Estimates for ideal, clean interfaces

YGa2 (0001) on a LaPb3 (100) substrate / surrogate r²SCAN+rVV10 / interfacial work of separation 2.2 J m⁻²
YPt2 (110) on an YAlO3 (001) substrate / surrogate r²SCAN+rVV10 (remark: this method failed a lab check: work of separation) / interfacial work of separation 2.1 J m⁻²
Ti2GaN (10-10) on a Ga (111) substrate / surrogate r²SCAN+rVV10 / interfacial work of separation 1.9 J m⁻²
WC (10-11) on an Au (110) substrate / surrogate r²SCAN+rVV10 / interfacial work of separation 3.2 J m⁻²
Ca (111)/HfO2 (100) (polar orthorhombic hafnia type) / surrogate r²SCAN+rVV10 (remark: this method failed a lab check: a work of adhesion's change between two substrates) / interfacial work of separation 1.7 J m⁻²
Pm-3m SrTl(110) on P4/nmm PbClF(001) / surrogate r²SCAN+rVV10 (remark: this method failed a lab check: work of separation) / interfacial work of separation 0.8 J m⁻²
Fdd2 Y3Ge5(001) on P-43n Ag3PO4(110) / surrogate r²SCAN+rVV10 (remark: this method failed a lab check: work of separation) / interfacial work of separation 1.6 J m⁻²
Zr2InN (10-10) on an Er2O2Se (0001) substrate / surrogate r²SCAN+rVV10 (remark: this method failed a lab check: work of separation) / interfacial work of separation 1.1 J m⁻²
Au (001)/V-terminated 211 MAX-structured V2AlC (0001) / surrogate r²SCAN+rVV10 (remark: this method has passed no lab check, and failed one on pairs that react) / interfacial work of separation 4.1 J m⁻²
LaPd3 (100) on a RbN3 (112) substrate / surrogate r²SCAN+rVV10 (remark: this method failed a lab check: work of separation) / interfacial work of separation 0.7 J m⁻²
SrZrN2 (10-14) on a SiO2 (001) [P4_12_12] substrate / surrogate r²SCAN+rVV10 / interfacial work of separation 2.7 J m⁻²
RuAl2 (111) on a BAs (110) substrate / surrogate r²SCAN+rVV10 / interfacial work of separation 2.1 J m⁻²
MnGa (001) on a Hf3Si2 (111) substrate / surrogate r²SCAN+rVV10 / interfacial work of separation 3.5 J m⁻²
Ca (100) on a NbAu2 (10-10) substrate / surrogate r²SCAN+rVV10 / interfacial work of separation 3 J m⁻²
Sc (0001)/Ti-terminated tetragonal perovskite-structured PbTiO3 (100) / surrogate r²SCAN+rVV10 (remark: this method failed a lab check: a work of adhesion's change between two substrates) / interfacial work of separation 3 J m⁻²
Mo2N (001) on a VB (010) substrate / surrogate r²SCAN+rVV10 / interfacial work of separation 6.6 J m⁻²
Na (100) on a PdTe (10-10) substrate / surrogate r²SCAN+rVV10 / interfacial work of separation 1.4 J m⁻²
Mg2Si (111) on a K2Se (111) substrate / surrogate r²SCAN+rVV10 / interfacial work of separation 0.4 J m⁻²
InBi (102) on a Zn2PN3 (100) substrate / surrogate r²SCAN+rVV10 (remark: this method failed a lab check: work of separation) / interfacial work of separation 0.7 J m⁻²
Zr2Si (211) on a Tc (0001) substrate / surrogate r²SCAN+rVV10 / interfacial work of separation 4.2 J m⁻²
ZrRu (110) on a LiI (111) substrate / surrogate r²SCAN+rVV10 (remark: this method failed a lab check: work of separation) / interfacial work of separation 0.9 J m⁻²
Co2MnGa (100) on a MgCN2 (01-12) substrate / surrogate r²SCAN+rVV10 (remark: this method failed a lab check: work of separation) / interfacial work of separation 0.9 J m⁻²
MnPt (101) on a ScNi2 (110) substrate / surrogate r²SCAN+rVV10 / interfacial work of separation 3.8 J m⁻²
Sr(111) on CaO(001) (rock salt structure) / surrogate r²SCAN+rVV10 (remark: this method failed a lab check: a work of adhesion's change between two substrates) / interfacial work of separation 0.4 J m⁻²